# Approximate values from a learned model for known or invented materials

| Compound | Functional | Remark | Static dielectric constant |
|---|---|---|---|
| amorphous boron zirconium silicon oxynitride (Zr/(B+Zr+Si) = 0.25, Si/(B+Zr+Si) = 0.09, N/(N+O) = 0.21) | ML-r²SCAN | a learned potential made the glass | 8.3 |
| a-(ZrO₂)₀.₄₈₄(TiO₂)₀.₄₄₁(Al₂O₃)₀.₀₇₅ | ML-r²SCAN | a learned potential made the glass | 23.2 |
| a-Mg₀.₇Hf₀.₃O₀.₈₈₂N₀.₂₇₉ | ML-r²SCAN | a learned potential made the glass | 14.5 |
| amorphous B63La25Sc12 oxynitride with 19% N | ML-r²SCAN | a learned potential made the glass | 12.1 |